Estimates for ideal, clean interfaces

ML-estimated r2SCAN+rVV10 predicts that I4/mcm Zr2Si(101) on P-3m1 BaMg2P2(10-11) (remark: this method failed a lab check: work of separation) has an ideal work of separation (W_sep) of 1.5 J/m².

ML-estimated r2SCAN+rVV10 gives TiB2(0001) grown on Rh2P(100) an ideal work of separation (W_sep) of 6.2 J/m².

ML-estimated r2SCAN+rVV10 gives NdMg2(100) grown on ZrTe3(001) an ideal work of separation (W_sep) of 1.6 J/m².

ML-estimated r2SCAN+rVV10 predicts that TaAs(103) grown on RbHoSe2(10-14) (remark: this method failed a lab check: work of separation) has an ideal work of separation (W_sep) of 0.5 J/m².

ML-estimated r2SCAN+rVV10 predicts that V3Si(110) grown on Mo(100) has an ideal work of separation (W_sep) of 6.2 J/m².

ML-estimated r2SCAN+rVV10 gives Pt3Ge(211) grown on MgAu(110) an ideal work of separation (W_sep) of 2.7 J/m².

ML-estimated r2SCAN+rVV10 predicts that V(110) grown on Si(100) (remark: this method failed a lab check: work of separation) has an ideal work of separation (W_sep) of 3.5 J/m².

ML-estimated r2SCAN+rVV10 gives P-3m1 TiTe2(0001) on P63/mmc BN(0001) (remark: this method failed a lab check: work of separation) an ideal work of separation (W_sep) of 0.3 J/m².

ML-estimated r2SCAN+rVV10 gives Bi2Al4O9(001) grown on Ag2ZnSnS4(001) an ideal work of separation (W_sep) of 0.6 J/m².

ML-estimated r2SCAN+rVV10 predicts that Fe(110) on BiOCl(001) (matlockite structure) (remark: this method failed a lab check: a work of adhesion's change between two substrates) has a separation work of 0.7 J/m².

ML-estimated r2SCAN+rVV10 predicts that Zr3AlN(001) grown on Ta5Si3(101) has an ideal work of separation (W_sep) of 4.1 J/m².

ML-estimated r2SCAN+rVV10 predicts that P63/mmc Ru2B3(10-10) on I-42d AgInS2(101) (remark: this method failed a lab check: work of separation) has an ideal work of separation (W_sep) of 1.8 J/m².

ML-estimated r2SCAN+rVV10 gives Os(0001) grown on ScAlN2(110) [wurtzite (10-10)] (remark: this method failed a lab check: work of separation) an ideal work of separation (W_sep) of 2.6 J/m².

ML-estimated r2SCAN+rVV10 predicts that VIr3(100) grown on InAs(100) (remark: this method failed a lab check: work of separation) has an ideal work of separation (W_sep) of 3.6 J/m².

ML-estimated r2SCAN+rVV10 gives SrMg2N2(10-11) grown on Ge2As2Te5(0001) an ideal work of separation (W_sep) of 0.5 J/m².

ML-estimated r2SCAN+rVV10 predicts that Nb5Si3(110) grown on cubic HfO2(110) (remark: this method failed a lab check: work of separation) has an ideal work of separation (W_sep) of 2.1 J/m².